Rough figures, taken from calculations and perturbed at random

Crystal & Symmetry & Case & Theory & Transition level above valence band (0/-1) [eV] \\
\hline
diamond-cubic Ge & Fd-3m & Ga on Ge's site next to a vacancy of Ge & approximate HSE & 0.2 \\